{"compound": "cubic InAs(110)/rhombohedral SmSI(0001) interface", "method": "ML-r²SCAN+rVV10", "remark": "this method failed a lab check", "interfacial work of separation [J m-2]": 0.2}
{"compound": "I4/m Ti5Se4(110) on Fm-3m SrSe(100)", "method": "ML-r²SCAN+rVV10", "remark": "this method failed a lab check", "interfacial work of separation [J m-2]": 0.6}
{"compound": "fcc Al(111)/tetragonal CuAlSe2(110) interface", "method": "ML-r²SCAN+rVV10", "remark": "this method failed a lab check", "interfacial work of separation [J m-2]": 0.7}
{"compound": "P6222 CrSi2(10-10) on P63/mmc MoSe2(0001)", "method": "ML-r²SCAN+rVV10", "remark": "this method failed a lab check", "interfacial work of separation [J m-2]": 1.0}
{"compound": "tetragonal SnF4(001)/orthorhombic Te2SO7(010) interface", "method": "ML-r²SCAN+rVV10", "remark": "this method failed a lab check", "interfacial work of separation [J m-2]": 0.1}
{"compound": "cubic Sr3SnO(100)/loellingite FeAs2(101) interface", "method": "ML-r²SCAN+rVV10", "remark": "this method failed a lab check", "interfacial work of separation [J m-2]": 1.9}
{"compound": "B2 HoRh(110)/monoclinic Al2O3(100) interface", "method": "ML-r²SCAN+rVV10", "remark": "this method failed a lab check", "interfacial work of separation [J m-2]": 0.9}
{"compound": "Fm-3m Ag(100) on R-3m Sb2Te3(0001)", "method": "ML-r²SCAN+rVV10", "remark": "this method failed a lab check", "interfacial work of separation [J m-2]": 0.9}
{"compound": "Pm-3m TiTc(100) on Cmcm MgTi2O5(110)", "method": "ML-r²SCAN+rVV10", "remark": "this method failed a lab check", "interfacial work of separation [J m-2]": 2.2}
{"compound": "cubic AlP(111)A/rhombohedral Y2C(0001) interface", "method": "ML-r²SCAN+rVV10", "remark": "this method failed a lab check", "interfacial work of separation [J m-2]": 2.5}
{"compound": "P63/mcm Mn5Ge3(0001) on P63/mmc Ti(0001)", "method": "ML-r²SCAN+rVV10", "remark": "this method failed a lab check", "interfacial work of separation [J m-2]": 3.7}
{"compound": "fcc Au(100)/orthorhombic Rb2S5(001) interface", "method": "ML-r²SCAN+rVV10", "remark": "this method failed a lab check", "interfacial work of separation [J m-2]": 0.7}
{"compound": "tetragonal SnO2(100)/spinel MgSc2S4(110) interface", "method": "ML-r²SCAN+rVV10", "remark": "this method failed a lab check", "interfacial work of separation [J m-2]": 1.0}
{"compound": "P4/nmm HfSiS(001) on Cm InGa3N4(010) [wurtzite (11-20)]", "method": "ML-r²SCAN+rVV10", "remark": "this method failed a lab check", "interfacial work of separation [J m-2]": 0.6}
{"compound": "rock-salt TbAs(100)/cubic La2Hf2O7(110) interface, coincidence cell 2", "method": "ML-r²SCAN+rVV10", "remark": "this method failed a lab check", "interfacial work of separation [J m-2]": 0.7}
{"compound": "hexagonal Ta2AlC(0001)/antifluorite Li2O(111) interface", "method": "ML-r²SCAN+rVV10", "remark": "this method failed a lab check", "interfacial work of separation [J m-2]": 0.6}
{"compound": "P-421m AgYTe2(100) on I-42d CuInS2(101), fit 2", "method": "ML-r²SCAN+rVV10", "remark": "this method failed a lab check", "interfacial work of separation [J m-2]": 0.7}
{"compound": "trigonal CaI2(0001)/cubic InP(100) interface", "method": "ML-r²SCAN+rVV10", "remark": "this method failed a lab check", "interfacial work of separation [J m-2]": 0.2}
{"compound": "hexagonal PtSb(10-10)/cubic Si(111) interface, coincidence cell 2", "method": "ML-r²SCAN+rVV10", "remark": "this method failed a lab check", "interfacial work of separation [J m-2]": 2.1}
{"compound": "Pnma MgB4(100) on Pnma GeSe(100)", "method": "ML-r²SCAN+rVV10", "remark": "this method failed a lab check", "interfacial work of separation [J m-2]": 0.7}
{"compound": "Fm-3m TmN(100) on R3c Ag3AsSe3(11-20)", "method": "ML-r²SCAN+rVV10", "remark": "this method failed a lab check", "interfacial work of separation [J m-2]": 1.0}
{"compound": "hexagonal AuSn(10-11)/hexagonal Ho(0001) interface", "method": "ML-r²SCAN+rVV10", "remark": "this method failed a lab check", "interfacial work of separation [J m-2]": 3.1}
{"compound": "Pnma Li3PO4(101) on P42/nmc ZrO2(001)", "method": "ML-r²SCAN+rVV10", "remark": "this method failed a lab check", "interfacial work of separation [J m-2]": 0.9}
{"compound": "cubic AgCl(100)/orthorhombic La2TiO5(010) interface", "method": "ML-r²SCAN+rVV10", "remark": "this method failed a lab check", "interfacial work of separation [J m-2]": 1.0}
{"compound": "tetragonal MgF2(101)/c-BN(110) interface", "method": "ML-r²SCAN+rVV10", "remark": "this method failed a lab check", "interfacial work of separation [J m-2]": 1.2}
{"compound": "orthorhombic Pd3B(010)/aragonite-type LaBO3(101) interface", "method": "ML-r²SCAN+rVV10", "remark": "this method failed a lab check", "interfacial work of separation [J m-2]": 1.1}
{"compound": "tetragonal TaP(001)/fcc Ag(111) interface, coincidence cell 2", "method": "ML-r²SCAN+rVV10", "remark": "this method failed a lab check", "interfacial work of separation [J m-2]": 3.2}
{"compound": "Pnnm RuAs2(010) on Pmn21 Cu3PSe4(110)", "method": "ML-r²SCAN+rVV10", "remark": "this method failed a lab check", "interfacial work of separation [J m-2]": 0.7}
{"compound": "cubic SrF2(110)/orthorhombic perovskite NaMgF3(010) interface", "method": "ML-r²SCAN+rVV10", "remark": "this method failed a lab check", "interfacial work of separation [J m-2]": 0.9}
{"compound": "trigonal BaZnO2(0001)/wurtz-stannite Cu2MgSiS4(010) interface", "method": "ML-r²SCAN+rVV10", "remark": "this method failed a lab check", "interfacial work of separation [J m-2]": 1.1}
{"compound": "Imm2 Cu2GeTe3(010) on Fddd SrN6(001)", "method": "ML-r²SCAN+rVV10", "remark": "this method failed a lab check", "interfacial work of separation [J m-2]": 0.3}
{"compound": "Cmcm Sr3Sn2O7(100) on P-1 HfZrO4(001) [baddeleyite (001)]", "method": "ML-r²SCAN+rVV10", "remark": "this method failed a lab check", "interfacial work of separation [J m-2]": 1.7}